Rough figures, taken from calculations and perturbed at random

1. monoclinic hafnium dioxide, Nb_Hf–C_O: approximate hybrid DFT (HSE06) (remark: C_O–Nb_Hf(+7) may not be converged; the host may rearrange around C_O(+6); C_O(+6) may not be converged) binding energy E_b (Fermi level at the host's own trapped hole's level, isolated defects minus complex) -1.26 eV